Surrogate-model predictions for real and hypothetical materials:

compound	space group	theory	inverse volume compressibility [GPa]
Ti₃N₂O	C2/m, monoclinic	ML-r2SCAN meta-GGA	262
NaTaP₂S₆(P₂S₇)	P2₁2₁2₁, orthorhombic	ML-r2SCAN meta-GGA	13